Estimates, from a fitted model

Table. ML-estimated band-gap energy [eV].
CdCl2H3.8K0.2O2 | 5.25
Cu2Sb2S3O2 | 1.25
Mg3H14Se3N2O16 | 5.38
Sc0.7Bi0.3TeI | 0.99
La4S3O4 | 2.79
Zn0.9Hg0.1S | 2.86
Lu2Cu0.04Ni0.96MnO6 (#14) | 1.54
Cd0.1Ga0.9Sb0.8S0.2 | 0.87